Machine-learning estimates, not calculations

| Compound | Symmetry | Case | Theory | Result |
|---|---|---|---|---|
| hafnon (HfSiO4) | - | Mo on the Hf site next to a Si-site vacancy (Mo_Hf–V_Si) | ML-HSE06 | binding energy (isolated defects minus complex) for EF at midgap 2.06 eV |
| 4H-SiC | P6_3mc, No. 186 | Si-on-C antisite next to a K interstitial (Si_C–K_i) | surrogate HSE06 | binding energy (isolated defects minus complex) for EF at the CBM 0.26 eV |